Machine-learning estimates, not calculations

hexagonal lanthana (P3̄m1), Mg replacing La paired with Mn in an interstitial position by estimated DFT-HSE06 (remark: shallow levels aren't counted) => (2+/+) level relative to the valence band maximum 2.43 eV
gallium nitride (GaN), F in an interstitial position paired with O in an interstitial position by ML-estimated DFT-HSE06 (remark: shallow levels aren't counted) => (-/3-) level relative to the valence band maximum 3.17 eV
α-calcium fluoride, Ca monovacancy paired with C in an interstitial position by estimated DFT-HSE06 (remark: shallow levels aren't counted) => (3+/2+) level relative to the valence band maximum 0.97 eV
cubic Y2O3 (Ia-3), Sc on Y's site next to interstitial C by ML-DFT-HSE06 (remark: shallow levels aren't counted) => (4+/2+) level relative to the valence band maximum 2.38 eV
monoclinic zirconium dioxide (P2₁/c), F replacing O paired with W replacing Zr by ML-DFT-HSE06 (remark: shallow levels aren't counted) => (3+/2+) level relative to the valence band maximum 2.74 eV
HZO (HfZrO₄) (Pc), Ga replacing Hf paired with Zn replacing Hf, compositionally ordered alloy by ML-DFT-HSE06 (remark: shallow levels aren't counted) => (3-/5-) level relative to the valence band maximum 5.52 eV
β-Si3N4 (P63/m), interstitial N next to interstitial O by ML-predicted DFT-HSE06 (remark: shallow levels aren't counted) => (-/2-) level relative to the valence band maximum 3.48 eV
rhombohedral LAO (R3̄c), Fe replacing La paired with Si replacing Al by ML-DFT-HSE06 (remark: shallow levels aren't counted) => (2+/+) level relative to the valence band maximum 0.52 eV
corundum (aluminum oxide), P replacing Al paired with Zr replacing Al by ML-predicted DFT-HSE06 (remark: shallow levels aren't counted) => (3+/+) level relative to the valence band maximum 3.95 eV
4H-silicon carbide (P6₃mc), Cl replacing C paired with N replacing C by ML-predicted DFT-HSE06 (remark: shallow levels aren't counted) => (4+/3+) level relative to the valence band maximum 1.23 eV
alpha-quartz silica (P3₂21), Br replacing O paired with S replacing O by surrogate DFT-HSE06 (remark: shallow levels aren't counted) => (2+/+) level relative to the valence band maximum 0.87 eV
hafnium silicate (HfSiO₄) (I4₁/amd), B replacing Si paired with P replacing Hf by estimated DFT-HSE06 (remark: shallow levels aren't counted) => (2+/+) level relative to the valence band maximum 0.34 eV